ML-r2SCAN meta-GGA predicts that the interface between CaTc and a-Al2O3, with 7 interfacial O atoms per nm² (remark: a learned potential made the glass) has an unrelaxed interfacial separation energy per unit area of 2.36 J m⁻².
ML-r2SCAN meta-GGA gives Fe–Co–Zr–B glass (31 at.% Fe, 27 at.% Co, 10 at.% Zr and 32 at.% B) (remark: a learned potential made the glass) a mass per unit volume of 7.29 g/cm³.
ML-r2SCAN meta-GGA predicts that SrHf5Zr8B2N13 [R-3m] has a predicted VBM–CBM gap of 0.00 eV.
ML-r2SCAN+rVV10 with HSE06 band edges gives tetragonal In2S3 (001) on top of orthorhombic FeAs2 (010), coincidence cell 2 a valence band step from the substrate to the film of -0.82 eV.